ML estimates for materials that may not exist (not calculations):

Crystal  Method  Remark  Formation energy [eV/atom]
a-Ge<sub>0.51</sub>Si<sub>0.12</sub>Te<sub>0.37</sub>  ML-r²SCAN+rVV10  a learned potential made the glass  0.10
a-Ge<sub>0.16</sub>As<sub>0.33</sub>Te<sub>0.42</sub>S<sub>0.09</sub>  ML-r²SCAN+rVV10  a learned potential made the glass  0.05